Al2 Ba1 O6 V1 (space group Cmc21, No. 36) was studied in ML-r2SCAN+U, where its mh* equals 16.2 m_e.
Within ML-r2SCAN+rVV10, KLiPbCl6 (space group P312) is found to have a mh* of 10.2 m_e.
Within ML-r2SCAN+U, Ba7 Fe1 Mn7 O1 S21 (space group P63/mmc, No. 194) is found to have a mh* of 2.64 m_e.
Within ML-r2SCAN+rVV10, Br3 Cl1 Ga1 Na1 (space group P1, No. 1) is found to have a mh* of 3.6 m_e.
K3Ga2Se5BrCl2 (space group Cm) was studied in ML-r2SCAN+rVV10, where its mh* equals 1.88 m_e.
La1 O8 Sr3 V2 (space group Amm2, No. 38) was studied in ML-r2SCAN+U, where its mh* equals 2.63 m_e.
KLi2BN2 (space group I4/mmm) was studied in ML-r2SCAN, where its mh* equals 1.75 m_e.
Within ML-HSE06 with spin-orbit coupling where it matters, averaged at 300 K, Li1 P1 Zn1 (space group P4/nmm, No. 129) is found to have an avg. mh* at the HSE06 level of 0.48 m_e.
Within ML-r2SCAN, Ba1 O8 Sn1 V2 (space group P-3m1, No. 164) is found to have a mh* of 2.42 m_e.
Within ML-r2SCAN+rVV10, Ce1 Fr2 O4 Se2 U1 (space group P-1, No. 2) is found to have a mh* of 2.03 m_e.
Cr1 Na1 O12 V4 (space group C2/c, No. 15) was studied in ML-r2SCAN+U, where its mh* equals 11.5 m_e.
Cs1 In1 Po2 (space group I4/mcm, No. 140) was studied in ML-r2SCAN+rVV10, where its mh* equals 0.75 m_e.
Within ML-r2SCAN+rVV10, C17H15CdNO6 (space group C2/c, No. 15) is found to have a mh* of 9.1 m_e.
Within ML-r2SCAN+U, Cr1 Np1 O6 Sr2 (space group I4/m, No. 87) is found to have a mh* of 5.2 m_e.
C5H9O4PS (space group R3, No. 146) was studied in ML-r2SCAN+rVV10, where its mh* equals 9.5 m_e.
Within ML-r2SCAN, Be1 Mg2 O3 (space group Cmc21, No. 36) is found to have a mh* of 2.57 m_e.
B4 Mo3 Ni3 O17 V2 (space group P21, No. 4) was studied in ML-r2SCAN+U, where its mh* equals 16.2 m_e.
C6H9Br2IB2 (space group P-1, No. 2) was studied in ML-r2SCAN+rVV10, where its mh* equals 5.9 m_e.
Li2 O12 P4 Sr1 (space group P4/nbm, No. 125) was studied in ML-r2SCAN, where its mh* equals 3.7 m_e.
Cs2 Gd1 Te4 Y1 (space group P-3m1, No. 164) was studied in ML-r2SCAN+rVV10, where its mh* equals 0.66 m_e.
Within ML-r2SCAN+rVV10, Na2Ca3I8 (space group C2/m) is found to have a mh* of 2.50 m_e.
Within ML-r2SCAN+rVV10, As1 Ba1 La1 O1 (space group Pmc21, No. 26) is found to have a mh* of 0.59 m_e.
Al1 Cr1 Se3 (space group Cmc21, No. 36) was studied in ML-r2SCAN+rVV10, where its mh* equals 1.19 m_e.
Within ML-r2SCAN+rVV10, Ag1 Ga1 Sn1 Te4 (space group I-4, No. 82) is found to have a mh* of 0.48 m_e.